Values estimated by a neural network for possibly hypothetical materials (not calculations).

ML-r2SCAN run on Ir5Ni3Sc4W10 (P3) finished: bulk modulus = 247 GPa
ML-r2SCAN run on AgGa6PtSc4 (R3m) finished: estimated band gap = 0.0 eV
ML-HSE06 run on AgF4KSr (P3m1) finished: estimated band gap = 4.3 eV
ML-r2SCAN run on Au7Cu4LiPt4 (R3m) finished: estimated band gap = 0.0 eV
ML-r2SCAN+rVV10 run on non-crystalline Ba0.63La0.37O1.185 (remark: a learned potential made the glass) finished: density = 5.6 g/cm³
ML-r2SCAN with HSE06 band edges run on N3WY (P21/m), point defect O_N (remark: further charges may be stable) finished: transition level above valence band (+1/0) = 2.2 eV
ML-r2SCAN+rVV10 run on amorphous Sn39Si28Sb17Zn16 oxide (remark: a learned potential made the glass) finished: Young's modulus = 92 GPa
ML-HSE06 + SOC run on junction between InP and In0.1875Al0.3125Ga0.5P, (001) orientation, at the in-plane lattice constant of GaP (remark: this method failed a lab check) finished: hole barrier from the first layer into the second = 0.5 eV
ML-r2SCAN run on NiPd2Sr (Pnma), (101) slab finished: work function = 2.4 eV
ML-r2SCAN run on non-crystalline Sn0.57Ga0.28Ge0.15O1.86 (remark: a learned potential made the glass) finished: static dielectric constant = 13
ML-DD-RSH-CAM run on periclase (MgO), point defect Bi_Mg (remark: further charges may be stable) finished: transition level above valence band (0/-1) = 7.3 eV
ML-HSE06 + SOC run on Al0.125Ga0.875As0.375Sb0.625/In0.5Al0.4375Ga0.0625As on InP(001) (remark: this method failed a lab check) finished: hole barrier from the first layer into the second = 0.7 eV
ML-r2SCAN run on Ac2O3 (C2/m), temperature: 300 finished: mean lattice thermal conductivity with one isotope of each element at 300 K by the Boltzmann equation in r2SCAN = 1.8 W/(m K)
ML-r2SCAN+rVV10 with HSE06 band edges run on Cr2AlC(0001) on top of MgS(100) (remark: this method failed a lab check) finished: electron barrier = 0.3 eV
ML-r2SCAN+rVV10 run on Pd4SeS3 (P-4m2), (102) surface finished: surface energy = 1.0 J/m²
ML-r2SCAN+rVV10 run on cubic PbTiO3(100)/BaCu2Se2(001) stack (remark: this method failed a lab check) finished: work of separation = 1.2 J/m²
ML-r2SCAN run on BeCdGe2P4 (I-4) finished: static dielectric constant = 12
ML-r2SCAN with HSE06's shift run on non-crystalline Ge15In34Se51 (remark: a learned potential made the glass; this method failed a lab check) finished: estimated Tauc gap = 0.8 eV
ML-r2SCAN run on non-crystalline Si0.97Mg0.03O1.97 (remark: a learned potential made the glass) finished: estimated gap with tail states = 5.1 eV
ML-r2SCAN run on non-crystalline Si0.61Mg0.39OxNy (N/(N+O) = 0.32) (remark: a learned potential made the glass) finished: formation energy = -2.3 eV/atom
ML-r2SCAN run on F4RbSb (P213) finished: electronic permittivity = 2.4
ML-r2SCAN run on H3PtSr (C2/c) finished: electronic permittivity by r2SCAN = 6.9
ML-r2SCAN run on GdHf4TaGe4 (P4/m), (001) surface finished: work function = 3.3 eV
ML-r2SCAN+rVV10 with HSE06 band edges run on Fm-3m Pd(111) on Pm-3m KMnF3(100) (remark: this method failed a lab check) finished: electron barrier = 3.6 eV
ML-r2SCAN run on BaInPt2Sn (P21/m) finished: shear modulus = 18 GPa
ML-r2SCAN+U on a learned potential's paths run on Na2LiTe2IrBrO8 (P1), O migration by the vacancy mechanism, charge: -2, path: the easiest finished: migration barrier = 0.8 eV
ML-r2SCAN run on Ti2Ga3/CdZnTe2(110) interface finished: interface energy = 0.9 J/m²
ML-r2SCAN with HSE06 band edges run on Co2Si/Si(100) interface, with interfacial Sb (remark: this method failed a lab check) finished: electron barrier = 0.4 eV
ML-HSEsol run on CdAlSiSb3 (C2221) finished: static dielectric constant = 13
ML-HSE06 run on Cs4BeSbAs (R3m) finished: estimated band gap = 1.5 eV
ML-r2SCAN run on Ba5N7W2 (P-1) finished: mean electron effective mass = 1.5 electron masses
ML-r2SCAN run on GeZn2 (Pnma) finished: plasma energy in r2SCAN = 5.2 eV